{"formula": "Am2 Cl12 Cs3 Na3", "sg": "R-3", "case": "T = 300 K", "xc": "ML-r2SCAN+rVV10", "isotopically pure lattice thermal conductivity [W/(m K)]": 0.47}
{"formula": "Ba1 S4 Te1", "sg": "P21/c", "case": "(001)-oriented surface", "xc": "ML-r²SCAN", "ionization potential [eV]": 5.27}
{"formula": "Ni2MgSn", "sg": "F-43m", "xc": "ML-r²SCAN", "bulk modulus [GPa]": 127}
{"formula": "amorphous Ge58In8Si8Se26", "xc": "ML-r2SCAN with HSE06's shift", "remark": "a learned potential made the glass; this method failed a lab check", "predicted Tauc gap [eV]": 0.52}
{"formula": "Pt1 Y2", "sg": "Pnma", "case": "(101)-oriented surface", "xc": "ML-r²SCAN", "surface energy [J/m2]": 1.15}
{"formula": "Nb2 Rh1 Te6", "sg": "P-3m1", "case": "(0001)-oriented surface", "xc": "ML-r2SCAN+rVV10", "work function [eV]": 4.97}
{"formula": "In(101)/LiCl(001) interface", "xc": "ML-r2SCAN+rVV10 with HSE06 band edges", "electron barrier [eV]": 3.65}
{"formula": "tetragonal NbAs(101)/cubic BaZrO3(110) junction", "xc": "ML-r2SCAN+rVV10", "remark": "this method failed a lab check", "work of separation [J/m²]": 1.69}
{"formula": "72ZrO2·28WO3 glass", "xc": "ML-r2SCAN with HSE06's shift", "remark": "a learned potential made the glass; this method failed a lab check", "predicted Tauc gap [eV]": 4.19}
{"formula": "Bi1 Sb3 Se6", "sg": "P3m1", "xc": "ML-r2SCAN and r2SCAN+rVV10", "static dielectric constant": 104}
{"formula": "As1 Ca1 Lu1 O7 Y1", "sg": "P212121", "xc": "ML-r²SCAN", "hole mass [m_e]": 9.6}
{"formula": "Co34Zr15B51 glass", "xc": "ML-r²SCAN", "remark": "a learned potential made the glass", "density [g/cm³]": 6.88}
{"formula": "ordered Cd0.75Mg0.25Te", "sg": "P-43m", "case": "migration of the Te interstitial, path: the easiest", "xc": "ML-r2SCAN+rVV10 on a learned potential's paths", "migration barrier [eV]": 0.21}
{"formula": "SiO2/HfO2 (amorphous, oxide dipole layer with W/Eu = 75/25)", "xc": "ML-r²SCAN", "remark": "a learned potential made the glass; this method failed a lab check; the HfO2 is largely crystalline", "threshold shift [V]": -0.247}
{"formula": "Ti89Si4B7 glass (3.424 g/cm3)", "xc": "ML-r2SCAN+rVV10", "remark": "a learned potential made the glass", "formation energy [eV/atom]": 0.22}
{"formula": "Ca3 Cs2 F12 Rb4", "sg": "P2/c", "xc": "ML-r²SCAN", "electronic permittivity by r2SCAN": 2.10}